compound & space group & system & functional & remark & result \\
\hline
tetragonal Co2CrNb & No. 123 & neutral Nb monovacancy (V_Nb), Nb-rich regime & ML-r²SCAN & - & formation energy E_f 2.55 eV \\
CaSc5Pt6 & Cmmm & - & ML-r²SCAN & - & rigidity modulus 41.1 GPa \\
Al2Ca2O5 & Cmcm & (011) surface & ML-r²SCAN & - & ionization energy 5.23 eV \\
amorphous Si69Y31 oxynitride with 37% N & - & - & an ML model of a learned potential & - & density 3.56 g cm⁻³ \\
In0.3125Ga0.6875As0.75Sb0.25/In0.9375Al0.0625As0.25P0.75 heterostructure, strained to InP (001) & - & - & ML-HSE06 + spin-orbit coupling & this method failed a lab check & ΔEv (first layer relative to the second layer) 0.60 eV \\
monoclinic Cd2Ba4Te3S3 & No. 4 & S-on-Te antisite defect (S_Te) & ML-r2SCAN+rVV10 with HSE06 band edges & further charges may be stable & (0/−) thermodynamic transition level above the valence band edge 2.40 eV \\
triclinic GaCdMn3UO9 & No. 1 & - & ML-r2SCAN+U & - & estimated band gap 0.65 eV \\
tetragonal Cr4Nb2C3 & No. 129 & - & ML-r²SCAN & - & estimated band gap 0.00 eV \\
Hf3Ge2 on β-Ga2O3(001) & - & - & ML-r2SCAN with HSE06 band edges & this method failed a lab check & Schottky barrier height for electrons -0.06 eV \\
amorphous Sb26Se74 & - & - & ML-r2SCAN+D3 & a learned potential made the glass & form. energy -0.06 eV per atom \\
hexagonal MoTa10S11 & No. 176 & (21-30) slab & ML-r²SCAN & - & surface formation energy 1.08 J m⁻² \\
InGa2Cu2PbS6 & P-1 & (11-2) surface & ML-r²SCAN & - & ionization energy 5.26 eV \\
ML ZrS2/Ta (111) interface & - & - & ML-r2SCAN+rVV10 & - & unrelaxed work of adhesion 2.98 J m⁻² \\
monoclinic Sc4N2O3 & No. 12 & - & ML-r²SCAN & - & static dielectric constant κ 19.9 \\
monoclinic MgDy4S7 & No. 8 & - & ML-r2SCAN+rVV10 & - & bulk modulus K 84 GPa \\
Fdd2 PtF4(010) on Fm-3m Rb2SnCl6(111) & - & - & ML-r2SCAN+rVV10 with HSE06 band edges & - & ΔEv (film relative to the substrate) -1.47 eV \\